The following values are all machine-learning estimates of the named functional's results, rather than calculations or measurements. Some random noise has been added.

The ML-estimated HSE06 data give the binding energy for neutral defects (positive = bound) for the complex formed by the carbon interstitial and a substitutional bismuth impurity (Cᵢ–Bi(Ge)) in Ge as 0.2 eV.
Applied to Cr on In's site next to Nb on Zn's site in InGaZnO4 (P2/m, an ordered alloy), ML-estimated HSE06 gives the binding energy (positive if they attract) (between neutral defects) as about 0.2 eV.
The incremental interstitial binding energy that ML-estimated HSE06 assigns to the C_i defect added to a vacant site bordered by two P in substitutional positions in diamond cubic silicon (remark: all defects neutral) is about 3.3 eV.
With ML-estimated r2SCAN, the bulk-to-interface segregation energy for a substitutional zinc atom at the interface that Ge (110) forms with Mo (remark: an idealized interface) is -0.9 eV.
Using ML-estimated HSE06, we find that the binding energy (neutral pair from neutral constituents, positive means attraction) for a Cu–Hf defect pair (Cu_Sc–Hf_i) in cubic Sc2O3 is about 8.8 eV.
Within the ML-estimated HSE06 approximation, the binding energy Eb for neutral pair from neutral constituents (positive = bound) for Pd_i-S_i in ZnTe (No. 216) takes the value 1.20 eV.
The ML-estimated r2SCAN result for the dopant segregation energy (positive if the dopant prefers the semiconductor interior to every interface site) of a-AlO₁.₂₉N₀.₁₄ on Si (001) with the Co_i defect at the interface (remark: an idealized interface; a learned potential made the glass) is -0.3 eV.
Based on ML-estimated HSE06, the binding energy (positive if they attract) (between neutral defects) for magnesium incorporated on the hafnium sublattice complexed with palladium incorporated on the hafnium sublattice (MgHf–PdHf) in ordered Hf₀.₅Zr₀.₅O₂ (Pc, an ordered alloy) is estimated at 0.6 eV.
Result for a vacancy of B next to interstitial Co in BN (F-43m), ML-estimated HSE06 level, binding energy (positive if they attract) (between neutral defects): about 11.30 eV.
For a system consisting of a vacancy of O next to Mg on La's site in rhombohedral LaAlO3 (R-3c), the ML-estimated HSE06 pairing energy for neutral pair from neutral constituents (energy cost of separating the pair) is 4.31 eV.
With ML-estimated HSE06, the binding energy (positive if they attract) (between neutral defects) for V_Zn–Y_Zn in cubic zinc(II) selenide is 2.57 eV.
For a single hydrogen interstitial at the interface of VN (rock salt) on Si (111) (remark: an idealized interface), the ML-estimated r2SCAN segregation energy per atom (most stable interface position minus a position inside the semiconductor) is about -0.5 eV.
